# A fitted model's guesses for materials that may not exist (not simulated directly)

* In$_2$Pd$_4$Pr$_3$ (C2/m): ML-r²SCAN B$_0$ 83 GPa
* BL LaTe$_2$S: ML-r2SCAN+rVV10 (remark: this method failed a lab check) energy per unit area required to separate the layers 0.38 J m-2
* Sn$_{0.0625}$Ge$_{0.9375}$/GaAs$_{0.125}$P$_{0.5}$Sb$_{0.375}$ interface (substrate: Si$_{0.28125}$Ge$_{0.71875}$(001)): ML-HSE06+SOC (remark: this method failed a lab check) valence-band edge of Ge$_{0.9375}$Sn$_{0.0625}$ above that of GaAs$_{0.125}$P$_{0.5}$Sb$_{0.375}$ 0.4 eV
* MgHgTe2 (I-42d), Mn on Mg's site, in the growth that favours it most: ML-r2SCAN+rVV10 with HSE06 band edges (remark: further charges may be stable) defect formation energy with E$_F$ halfway between the VBM and CBM -0.1 eV
* Cs4Zn7Mg6Sb10 (R3c), (11-20) surface: ML-r²SCAN valence band maximum below the vacuum level 3.8 eV
* MnCo2Pb6 (I4/mcm): ML-r²SCAN estimated band-gap energy 0.0 eV
* a-As$_{0.3}$Te$_{0.2}$S$_{0.5}$: ML-HSE (remark: a learned potential made the glass) estimated bandgap without tail states 2.0 eV
* Sn$_2$Ge (Cc): ML-GGA-PBEsol electrical resistivity at 300 K 37 μΩ·cm
* Ge$_{0.21875}$Si$_{0.78125}$/Ge$_{0.59375}$Si$_{0.40625}$ interface (substrate: Si(001)): ML-HSE06+SOC (remark: this method failed a lab check) valence-band edge of Si$_{0.78125}$Ge$_{0.21875}$ above that of Si$_{0.40625}$Ge$_{0.59375}$ -0.4 eV
* TaInO$_4$(010) surface (P2/c), from the bulk band edges: ML-HSE valence band maximum below the vacuum level 8.0 eV
* BaTiO$_3$(010) [Amm2] covered by Pt(111) [Fm-3m]: ML-r2SCAN+rVV10 with HSE06 band edges (remark: this method failed a lab check) electron Schottky barrier 0.7 eV
* Nb$_2$UK$_3$O$_9$ (P-3m1), O vacancy diffusion, ion charge: -2, path: the easiest: ML-HSE06 on a learned potential's paths E$_m$ 0.9 eV
* BL AgAlAs2Se6: ML-r2SCAN+rVV10 (remark: this method failed a lab check) energy per unit area required to separate the layers 0.27 J m-2
* β-Al0.75In0.5Ga0.75O3/β-In0.25Ga1.75O3 on β-Al0.75In0.25GaO3(010): an ML model of a dielectric-dependent hybrid+SOC (remark: this method failed a lab check) conduction-band edge of β-In$_{0.25}$Ga$_{1.75}$O$_3$ above that of β-Al$_{0.75}$In$_{0.5}$Ga$_{0.75}$O$_3$ -0.2 eV
* PtIr$_2$Ni (P4mm): ML-r2SCAN, quasi-harmonic to first order α$_V$/3 at 300 K (r2SCAN) 8 ppm/°C
* Pt(001)/CoSi$_2$(111): ML-r2SCAN+rVV10 (remark: this method failed a lab check) reversible work per unit area to separate the interface into two free surfaces 4.6 J m-2
* RhNi$_2$Sr (Pmmn): ML-r²SCAN B$_0$ 80 GPa
* Ba9As5AtIrSe (P1): ML-HSEsol estimated band-gap energy 0.8 eV
* AlInAs$_2$(100) [P-4m2] [zincblende (110)] covered by Ta$_2$C(10-10) [P-3m1]: ML-r2SCAN+rVV10 with HSE06 band edges (remark: this method failed a lab check) electron Schottky barrier 0.6 eV
* SnInCa$_4$P$_2$ (P4/nmm): ML-r2SCAN+rVV10 G-modulus 28 GPa
* Au$_2$La$_3$As$_4$(001) surface (C2/m): ML-r²SCAN sulfur adsorption energy calculated with the r²SCAN functional -1.1 eV
* NiCuCa$_2$O$_4$(11-20) surface (R3m): ML-r²SCAN γ$_{surf}$ 1.0 J m-2
* FeNa$_2$C$_2$H$_{11}$ (Cmce): ML-HSE estimated band-gap energy 2.7 eV
* Gd3ONSe2 (C2/m): ML-r²SCAN conduction-band effective mass 1.2 m_0